These calculated values have been blurred a little, so none is exact.

The approximate r2SCAN functional places the segregation energy at the deepest site for Cu in Ti at 450 K at about -0.5 eV.
With exchange and correlation described by approximate r2SCAN, the vacancy formation energy for the Zn–vacancy pair moving on the Nb sublattice in bcc Nb (#229) is about 2.83 eV.
Approximate HSE06 predicts the binding energy (positive if they attract) (Fermi level at the valence band's top) for Si-site Al neighboring Si-site Al in 3C-SiC (#216) (remark: Al_Si(0) may not be converged) to be 0.2 eV.
As for HfW2 on a H-terminated diamond(100) substrate (remark: this method failed its lab check), the electron barrier with approximate r2SCAN with HSE06 band edges comes out at about 4.45 eV.
Result for a film of crystalline Nb3Al on ZrO2, with 7 O/nm² at the interface (remark: a learned potential made the glass), approximate r2SCAN level, unrelaxed work of separation: 3.3 J/m².
For the binding energy (positive if they attract) (Fermi level at the valence band's top) for H at an interstitial site neighboring Sn-site Zn in rutile SnO2 (remark: the host may rearrange around Zn_Sn–H_i(+1); the host may rearrange around Zn_Sn(+2)), the approximate HSE06 value is 0.45 eV.
Turning to a hexagonal Ta5N6(10-10) contact on cubic In2O3(100) (remark: this method failed a lab check: a barrier's change between two metals on one substrate), the approximate r2SCAN+rVV10 with HSE06 band edges electron barrier amounts to about 0.00 eV.
Applied to B on N's site next to B on N's site in h-BN (P63/mmc), approximate HSE06 gives the binding energy (positive if they attract) (between neutral defects) as 3.3 eV.
Method: approximate r2SCAN with HSE06 band edges; property: hole barrier; structure: Rh2Si on a Si(111) substrate, with segregated Y (remark: this method failed its lab check); value: 0.98 eV.
The approximate r2SCAN result for the binding energy (positive if they attract) (Zn_Al(+1) + Zr_Al(+1) → Zn_Al–Zr_Al(+2)) of Zn on Al's site next to Zr on Al's site in alpha-Al2O3 (R-3c) is -0.47 eV.
Within the approximate r2SCAN approximation, the vacancy formation energy for Au migration by the vacancy mechanism in Ir (Fm-3m, fcc, on Ir's site, paired with a vacancy of Ir) takes the value about 1.52 eV.
Next is H at an interstitial site neighboring an As vacancy in ZB GaAs (remark: v_As–H_i can rearrange into a lower defect), where approximate r2SCAN puts the metastable transition level above valence band (+2/+1) at 0.46 eV.
Using approximate r2SCAN, we find that the binding energy (positive if they attract) (v_Ge(-1) + H_i(+1) → v_Ge–H_i(0)) for H at an interstitial site neighboring a Ge vacancy in α-quartz GeO2 (remark: v_Ge–H_i can rearrange into a lower defect; v_Ge can rearrange into a lower defect) is 2.85 eV.
In this work, the transition level above valence band (-2/-4) for Sc-site Si neighboring Sc-site Si in cubic Sc2O3 (remark: some electrons of Si_Sc–Si_Sc(-4) may be the host's own) at the approximate PBE0 level is about 5.26 eV.
For W dissolved in Ta at 500 K, the free energy of segregation to grain boundaries at the approximate r2SCAN level of theory is -0.06 eV.
Density functional theory with approximate HSE06 puts the partition energy (inside GaAs less inside Ge) for the F interstitial at the interface between GaAs and the Ge(110) substrate (1.46×10¹⁴ atoms/cm²) at -0.12 eV.
At the approximate HSE06 level, the metastable transition level below conduction band (+4/+3) for C on O's site next to N on O's site in monoclinic ZrO2 (P21/c) (remark: a level of C_O–N_O may be missing) is 3.31 eV.
Modelling Hf-site Zr neighboring Hf-site Si in ferroelectric orthorhombic HfO2 with approximate HSE06, one finds that the transition level below conduction band (-1/-2) is 1.08 eV.
